Estimated by a model fitted to DFT

According to ML-estimated r2SCAN, the +1 state of P on interstitial sites in SiC in F-43m (3C) has an activation energy for migration of 1.87 eV.